Q: What does ML-r2SCAN+SOC give for LiMgScTeO6 [P1]?
A: The valence-band spin-splitting coefficient α is 0.073 eV Å.

Task: estimate the ML-r²SCAN result for MoCu12In3 [P4/mmm].
Answer: estimated E_gap with SO coupling 0.0 eV